Estimated by a model fitted to DFT

We ran surrogate HSE06 on the P_Hf-Re_Hf complex in monoclinic HfO2 [P21/c] and found that its binding energy, neutral complex from neutral partners is 0.58 eV.